Crystal, Symmetry, System, Theory, IP [eV]
CaSi2B2S8, Pnma, "(210) surface, from the bulk band edges", ML-hybrid DFT (HSE06), 7.01
Ba2MgSb2, Ibam, "(010) surface, from the bulk band edges", ML-r2SCAN+rVV10, 3.19
Zn2GeO4, Pnma, "(210) surface, from the bulk band edges", ML-hybrid DFT (HSE06), 8.71
orthorhombic Hg₂Na₄TeS₁₀(001), Pnma, from the bulk band edges, ML-DFT (r2SCAN), 5.30
rhombohedral ordered OsSe₀.₂₅S₁.₇₅(0001), R3, from the bulk band edges, ML-DFT (r2SCAN), 5.50
monoclinic Sc₂Si₃GeO₁₁(111), Cm, from the bulk band edges, ML-hybrid DFT (HSE06), 8.61
Sr2HgB2S6, P2, "(101) surface, from the bulk band edges", ML-DFT (r2SCAN), 5.95
CaTiO3, Pm-3m, "(100) surface, from the bulk band edges", ML-hybrid DFT (HSE06), 5.99